# ML estimates for possibly hypothetical materials (not calculations)

| Compound | Space group | System | Theory | Remark | Result |
|---|---|---|---|---|---|
| Pb₃SnTi₄O₁₂ | Amm2, no. 38 | - | ML-r2SCAN+rVV10 | - | shear modulus 46.4 GPa |
| amorphous SrBNH (atomic ratio Sr:B:N:H = 30:24:32:14, mass density 2.419 g cm⁻³) | - | - | ML-r2SCAN+rVV10 | a learned potential made the glass | formation energy per atom (E_form) -1.10 eV/atom |
| amorphous Ti–La–O–N (31.7 at.% Ti, 2.8 at.% La, 61.6 at.% O and 3.9 at.% N) | - | - | ML-r2SCAN+rVV10 | a learned potential made the glass | material density 4.25 g cm⁻³ |
| strontium orthostannate | P4₂/ncm, no. 138 | Li interstitial | an ML model of the study of a defect (r2SCAN, against HSE06's band edges) | further charges may be stable | defect formation energy at mid-gap under the most favorable growth conditions 0.17 eV |
| OsRb₂Cs₃O₆ | C2/m, no. 12 | vacant Cs site | ML-r2SCAN with HSE06 band edges | further charges may be stable | acceptor ionization energy (0/1-) 0.65 eV |
| WB₂/GaAs(110) contact | - | - | ML-r2SCAN with HSE06 band edges | this method failed a lab check | n-type Schottky barrier height 0.41 eV |
| Sn(101) on SnSe(100) (Pnma) | - | - | ML-r2SCAN+rVV10 | this method failed a lab check | work of separation per unit area 0.50 J/m2 |
| nickel(II) chloride | R-3m, no. 166 | vacancy-mediated Ni self-diffusion, ion charge: 2, path: the easiest | ML-HSE06 on a learned potential's paths | - | migration energy barrier 1.04 eV |
| Cs₃InCl₆O₁₈ | P-1, no. 2 | - | ML-r²SCAN | - | static dielectric constant ε0 5.79 |
| LaPd₃(100) contact on BeTe(110) | - | - | ML-r2SCAN+rVV10 with HSE06 band edges | this method failed a lab check | n-type Schottky barrier height 1.56 eV |
| HfBa₂Se₂S₂ | I4/mmm, no. 139 | 300 K | ML-r2SCAN+rVV10 | - | lattice thermal conductivity κ_pure of isotopically pure material 2.71 W/m-K |
| MgS(100) on Sn(101) | - | - | ML-r2SCAN+rVV10 | this method failed a lab check | work of separation per unit area 0.45 J/m2 |